| crystal | space group | case | method | remark | result |
|---|---|---|---|---|---|
| I4/mmm TiAl3(101) on Pm-3m SrTiO3(100) | - | - | ML-r²SCAN+rVV10 | this method failed a lab check | separation work 2.3 J m⁻² |
| Yb3Ni7B2 | P63/mmc | (10-10) surface | ML-RPBE | - | E_ads(O) from RPBE -1.5 eV |
| tetragonal Bi3V3Ca18As4O40 | I-42d | - | ML-r2SCAN meta-GGA | - | high-frequency dielectric constant ε_∞ 3.8 |
| hexagonal Zr9Hf3Cs3N16 | P-6 | - | ML-r²SCAN+rVV10 | - | ΔE_f -1.7 eV atom⁻¹ |
| amorphous Zr0.6Nd0.4O1.8 on monolayer WS2 | - | - | ML-r²SCAN with hybrid band edges | a learned potential made the glass; this method failed a lab check; 4f levels left out | ΔE_c (Zr0.6Nd0.4O1.8 relative to WS2) 2.6 eV |
| CuZn (110)/ScN (001) | - | - | ML-r²SCAN+rVV10 | this method failed a lab check | ideal work of separation (W_sep) 1.3 J m⁻² |
| P63/mmc BaAgP(0001) on Fm-3m MgO(100) | - | - | ML-r²SCAN+rVV10 with HSE06 band edges | - | ΔE_v (BaAgP relative to MgO) 4.8 eV |
| monoclinic PdBa2H4 | P2_1/m | temperature: 300 | ML-r2SCAN meta-GGA | - | mean κ_lat at 300 K with no phonon–isotope scattering (r2SCAN phonon BTE) 2.2 W/(m K) |
| monoclinic VBiPbO5(111) slab | C2/m | from the bulk band edges | ML-HSE06 hybrid DFT | - | ionization energy 6.1 eV |
| SnZr4Ge5 | P4/mmm | - | ML-r2SCAN meta-GGA | - | bulk modulus B_0 108 GPa |
| I-4 BPO4(100) on P213 RuSi(110) | - | - | ML-r²SCAN+rVV10 | this method failed a lab check | separation work 0.5 J m⁻² |
| monoclinic BiBaB2S2BrO3 | P2_1/c | - | ML-r2SCAN meta-GGA | - | high-frequency dielectric constant ε_∞ 4.5 |
| Sb3Sr/a-HfO2 interface | - | - | ML-r2SCAN meta-GGA | a learned potential made the glass | ideal work of separation with unrelaxed surfaces 1.4 J m⁻² |
| Ti0.57La0.43O1.785 glass | - | - | ML-r2SCAN meta-GGA | a learned potential made the glass | dielectric constant κ (static) 26 |
| RhNiP | F-43m | - | ML-r2SCAN meta-GGA | - | estimated band gap 0.0 eV |
| tetragonal ScHf2C3(001) slab | I4/mmm | - | an ML model of the study of adsorption in HSE06+D4 (starting from r²SCAN's structures) | - | adsorption energy ΔE_H calculated with HSE06+D4 -1.6 eV |